Estimated by a model fitted to DFT

With ML-predicted r²SCAN, we obtain for vacancy-assisted diffusion of substitutional W on C sites in C1 Si1 (P6_3mc) (4H, 1- charge state) a migration barrier of 3.85 eV.